Machine-learning estimates, not calculations

Formula & Space group & System & Method & Remark & Result \\
\hline
zinc blende gallium arsenide & #216 & Li atom occupying a Ga lattice site complexed with a Zn atom occupying a Ga lattice site & ML-predicted hybrid DFT (HSE06) & shallow levels aren't counted & acceptor ionization energy (−1/0) 0.1 eV \\
m-hafnia & - & O vacancy complexed with interstitial Be & ML-estimated hybrid DFT (HSE06) & - & E$_{b}$ ((V$_{\mathrm{O}}$-Be$_{\mathrm{i}}$)′ from V$_{\mathrm{O}}$′ + Be$_{\mathrm{i}}^{×}$, energy cost of separating the pair) 1.33 eV \\
4H-silicon carbide & - & O atom occupying a C lattice site complexed with interstitial Mn & ML-hybrid DFT (HSE06) & - & E$_{b}$ ((O$_{\mathrm{C}}$-Mn$_{\mathrm{i}}$)$^{×}$ from O$_{\mathrm{C}}^{×}$ + Mn$_{\mathrm{i}}^{×}$, energy cost of separating the pair) 1.75 eV \\
rutile titanium dioxide & - & Al atom occupying a Ti lattice site complexed with a Sc atom occupying a Ti lattice site & estimated hybrid DFT (HSE06) & - & E$_{b}$ ((Al$_{\mathrm{Ti}}$-Sc$_{\mathrm{Ti}}$)′′ from Al$_{\mathrm{Ti}}$′ + Sc$_{\mathrm{Ti}}$′, energy cost of separating the pair) -0.08 eV \\
diamond-cubic germanium & #227 & Ga substitutional complexed with a Mo substitutional & estimated hybrid DFT (HSE06) & shallow levels aren't counted & donor ionization energy (0/+1) 0.15 eV \\
α-aluminum oxide & #167 & Fe atom occupying an Al lattice site complexed with a Zn atom occupying an Al lattice site & estimated hybrid DFT (HSE06) & - & E$_{b}$ ((Fe$_{\mathrm{Al}}$-Zn$_{\mathrm{Al}}$)′′′ from Fe$_{\mathrm{Al}}$′′ + Zn$_{\mathrm{Al}}$′, energy cost of separating the pair) -0.78 eV \\
α-quartz germania & #152 & La atom occupying a Ge lattice site complexed with a W atom occupying a Ge lattice site & ML-hybrid DFT (HSE06) & - & E$_{b}$ (neutral defects, energy cost of separating the pair) 2.82 eV \\
monoclinic gallium(III) oxide & - & Mn atom occupying a Ga lattice site complexed with interstitial Ga & estimated hybrid DFT (HSE06) & - & E$_{b}$ (E$_{F}$ = E$_{v}$ + E$_{g}$/2, energy cost of separating the pair) 1.6 eV \\
m-zirconium dioxide & - & Na atom occupying a Zr lattice site complexed with a Sr atom occupying a Zr lattice site & ML-estimated hybrid DFT (HSE06) & - & E$_{b}$ (E$_{F}$ = E$_{v}$ + E$_{g}$/2, energy cost of separating the pair) -0.88 eV \\
B4 zinc oxide & - & P atom occupying a Zn lattice site complexed with interstitial vanadium & ML-hybrid DFT (HSE06) & - & E$_{b}$ ((P$_{\mathrm{Zn}}$-vanadium$_{\mathrm{i}}$)$^{•••}$ from P$_{\mathrm{Zn}}^{•}$ + vanadium$_{\mathrm{i}}^{••}$, energy cost of separating the pair) -0.48 eV \\
HfZrO4 & Pc & P on Hf's site next to Sr on Hf's site, an ordered alloy & ML-estimated hybrid DFT (HSE06) & - & E$_{b}$ (Fermi level at the host's own trapped hole's level, energy cost of separating the pair) 0.66 eV \\
wurtzite GaN & P63mc & La on Ga's site next to interstitial Co & estimated hybrid DFT (HSE06) & - & E$_{b}$ (p-type limit, E$_{F}$ = E$_{v}$, energy cost of separating the pair) 0.05 eV \\
rutile SnO2 & P42/mnm & Ge on Sn's site next to Mg on Sn's site & ML-estimated hybrid DFT (HSE06) & - & E$_{b}$ (neutral defects, energy cost of separating the pair) 0.45 eV \\
wurtzite aluminum nitride & #186 & Fe atom occupying an Al lattice site complexed with a Hf atom occupying an Al lattice site & surrogate hybrid DFT (HSE06) & - & E$_{b}$ ((Fe$_{\mathrm{Al}}$-Hf$_{\mathrm{Al}}$)$^{•}$ from Fe$_{\mathrm{Al}}^{×}$ + Hf$_{\mathrm{Al}}^{•}$, energy cost of separating the pair) 0.09 eV \\
h-boron nitride & #194 & Y atom occupying a B lattice site complexed with a N vacancy & ML-predicted hybrid DFT (HSE06) & - & E$_{b}$ (neutral defects, energy cost of separating the pair) 3.96 eV \\
orthorhombic disilicon dinitride oxide (Si$_{2}$N$_{2}$O) & #36 & I atom occupying a N lattice site complexed with a N antisite on the O site & ML-estimated hybrid DFT (HSE06) & - & E$_{b}$ (E$_{F}$ = E$_{v}$ + E$_{g}$/2, energy cost of separating the pair) 1.65 eV \\
α-quartz silica & #154 & interstitial K complexed with interstitial O & ML-predicted hybrid DFT (HSE06) & shallow levels aren't counted & transition level ε(+1/+2) measured from the VBM 0 eV \\
diamond cubic silicon & #227 & Sn substitutional complexed with interstitial Fe & surrogate hybrid DFT (HSE06) & - & E$_{b}$ ((Sn$_{\mathrm{Si}}$-Fe$_{\mathrm{i}}$)$^{×}$ from Sn$_{\mathrm{Si}}^{×}$ + Fe$_{\mathrm{i}}^{×}$, energy cost of separating the pair) -0.01 eV \\
beta-silicon nitride & #176 & C atom occupying a Si lattice site complexed with interstitial Be & ML-estimated hybrid DFT (HSE06) & - & E$_{b}$ ((C$_{\mathrm{Si}}$-Be$_{\mathrm{i}}$)′′′ from C$_{\mathrm{Si}}$′′ + Be$_{\mathrm{i}}$′, energy cost of separating the pair) 3.82 eV \\
tetragonal hafnium silicate (HfSiO$_{4}$) & #141 & C atom occupying an O lattice site complexed with a Ti atom occupying a Hf lattice site & ML-hybrid DFT (HSE06) & shallow levels aren't counted & transition level ε(+5/+6) measured from the VBM 1.48 eV \\
zinc blende SiGe & - & C atom occupying a Si lattice site complexed with interstitial Fe, ordered alloy & ML-hybrid DFT (HSE06) & - & E$_{b}$ ((C$_{\mathrm{Si}}$-Fe$_{\mathrm{i}}$)$^{×}$ from C$_{\mathrm{Si}}^{×}$ + Fe$_{\mathrm{i}}^{×}$, energy cost of separating the pair) 0.07 eV \\